Machine-learning estimates, not calculations

hexagonal Hf2S(0001) deposited on monoclinic AlNbO4(110) | surrogate r2SCAN+rVV10 (remark: this method failed a lab check: work of separation) | work of separation W_sep: 2.56 J/m2
I-42m Cu2CdSnS4(001) on P-43m Cu3NbSe4(110) | surrogate r2SCAN+rVV10 | work of separation W_sep: 0.53 J/m2
Pm-3m ZrRh3(100) on Cmcm CaAg(001) | surrogate r2SCAN+rVV10 | work of separation W_sep: 2.96 J/m2
tetragonal CuAu(110) deposited on tetragonal Zr2Si(101) | surrogate r2SCAN+rVV10 | work of separation W_sep: 3.38 J/m2
La(001) on V2C(111) (ζ-Fe2N structure) | surrogate r2SCAN+rVV10 (remark: this method has passed no lab check, and failed one on pairs that react) | work of separation W_sep: 2.86 J/m2
cubic Rh(111) deposited on cubic TbZn(100) | surrogate r2SCAN+rVV10 | work of separation W_sep: 4.57 J/m2
orthorhombic Co2Si(001) deposited on orthorhombic ZrGe2(021) | surrogate r2SCAN+rVV10 | work of separation W_sep: 3.02 J/m2
TiSi2(010) (Cmcm) deposited on cubic TbMg(110) | surrogate r2SCAN+rVV10 | work of separation W_sep: 2.6 J/m2
ZrSiO4(101) (zircon type) with a Pb(001) overlayer | surrogate r2SCAN+rVV10 (remark: this method failed a lab check: a work of adhesion's change between two substrates) | work of separation W_sep: 0.76 J/m2
P-6m2 WC(10-10) on Pnma LaInO3(001) | surrogate r2SCAN+rVV10 (remark: this method failed a lab check: work of separation) | work of separation W_sep: 1.69 J/m2
cubic Ir(111) deposited on monoclinic NbSe3(10-1) | surrogate r2SCAN+rVV10 | work of separation W_sep: 1.26 J/m2
hexagonal BeO(0001)A deposited on hexagonal GaN(10-10) | surrogate r2SCAN+rVV10 | work of separation W_sep: 1.65 J/m2
orthorhombic CrB(010) deposited on hexagonal AuSn(10-11) | surrogate r2SCAN+rVV10 | work of separation W_sep: 3.01 J/m2
cubic Li(110) deposited on hexagonal NbGe2(10-11) | surrogate r2SCAN+rVV10 | work of separation W_sep: 2.03 J/m2
C2/c Ta2O5(110) on P-1 CaGe2O5(100) | surrogate r2SCAN+rVV10 | work of separation W_sep: 1.43 J/m2
cubic Ba3SnO(111) deposited on cubic Mo(110) | surrogate r2SCAN+rVV10 | work of separation W_sep: 2.15 J/m2
tetragonal Fe2B(001) deposited on cubic Th(100) | surrogate r2SCAN+rVV10 | work of separation W_sep: 4.43 J/m2
I4/mmm OsAl2(001) on R-3m AgScO2(0001) | surrogate r2SCAN+rVV10 | work of separation W_sep: 2.72 J/m2
cubic YMg(100) deposited on monoclinic Ca3WO6(10-1) | surrogate r2SCAN+rVV10 (remark: this method failed a lab check: work of separation) | work of separation W_sep: 1.94 J/m2
tetragonal TiH2(101) deposited on hexagonal ZnO(10-10) | surrogate r2SCAN+rVV10 (remark: this method failed a lab check: work of separation) | work of separation W_sep: 2.19 J/m2
cubic InTe(100) deposited on cubic PbF2(110) | surrogate r2SCAN+rVV10 (remark: this method failed a lab check: work of separation) | work of separation W_sep: 0.33 J/m2
Pm-3n Cr3Si(100) on Pm-3m LaCd(100) | surrogate r2SCAN+rVV10 | work of separation W_sep: 3.05 J/m2
cubic NdMg2(111) deposited on hexagonal SrPd5(0001) | surrogate r2SCAN+rVV10 | work of separation W_sep: 3.8 J/m2
P-3m1 SiTe2(01-11) on R-3m Bi4Se3(0001) | surrogate r2SCAN+rVV10 | work of separation W_sep: 0.26 J/m2
orthorhombic Ta5B6(010) deposited on tetragonal MnAl(001) | surrogate r2SCAN+rVV10 | work of separation W_sep: 5.37 J/m2
hexagonal C(0001) deposited on cubic NiO(100) | surrogate r2SCAN+rVV10 (remark: this method failed a lab check: work of separation) | work of separation W_sep: 0.59 J/m2
cubic SrMg(100) deposited on orthorhombic LaRh(010) | surrogate r2SCAN+rVV10 | work of separation W_sep: 1.18 J/m2
cubic YMg(100) deposited on tetragonal V3B2(100) | surrogate r2SCAN+rVV10 | work of separation W_sep: 3.2 J/m2
cubic BaO(100) deposited on cubic Li2O(111) | surrogate r2SCAN+rVV10 | work of separation W_sep: 0.65 J/m2
cubic DyH2(110) deposited on TiSi2(010) (Cmcm) | surrogate r2SCAN+rVV10 | work of separation W_sep: 2.35 J/m2
orthorhombic Pd3S(111) deposited on hexagonal ZrTe(10-11) | surrogate r2SCAN+rVV10 | work of separation W_sep: 3.02 J/m2
cubic TbNiSb(110) deposited on rhombohedral KSmS2(10-14) | surrogate r2SCAN+rVV10 | work of separation W_sep: 0.89 J/m2